According to ML-DFT (r2SCAN), BaH14C7O5 (space group P21/c) has an optical dielectric constant of 2.5.

At the ML-r2SCAN+U+rVV10 level, Ba2NiSeO6 (space group Fm-3m) shows a G of 82 GPa.